Mn2CaCl4 (C2/m) / ML-r2SCAN+U / phonon cut-off frequency ν_max: 286 1/cm
Gd4Zr3O12 (P1) / ML-r2SCAN / phonon cut-off frequency ν_max: 721 1/cm
VAlO4 (Cmmm) / ML-r2SCAN+U / phonon cut-off frequency ν_max: 894 1/cm
Sm2OSe2 (P21/c) / ML-r2SCAN / phonon cut-off frequency ν_max: 484 1/cm
Pb4Ni(SeO4)2(OH)6 (Pc) / ML-r2SCAN / phonon cut-off frequency ν_max: 3598 1/cm
CaBi2ZrS6 (P-3m1) / ML-r2SCAN+rVV10 / phonon cut-off frequency ν_max: 341 1/cm
ordered Ba0.5Sr0.5V2Zn2O8 (R-3) / ML-r2SCAN / phonon cut-off frequency ν_max: 943 1/cm
Na5V2N5 (C2/m) / ML-r2SCAN / phonon cut-off frequency ν_max: 972 1/cm